Values estimated by a neural network (not calculations)

[ML-r2SCAN+D3] melt-quenched amorphous Mg15Ge21As18Te40Se6 (remark: a learned potential made the glass): energy of formation per atom = -0.18 eV per atom
[ML-r2SCAN+rVV10] orthorhombic LaFeO3(100) with a hexagonal C(0001) overlayer (remark: this method failed a lab check): work per unit area to separate the interface into two free surfaces = 0.35 J m⁻²
[ML-r2SCAN+rVV10] HfMg5Te3S4 (space group P-1) (remark: without LO-TO splitting): maximum zone-center phonon frequency (no LO-TO splitting) = 371 cm-1
[ML-r2SCAN+U] rhombohedral Sr6YSb(BO3)6 (space group #148), temperature: 300 K: isotope-pure lattice thermal conductivity (LTC) = 1.16 W/m-K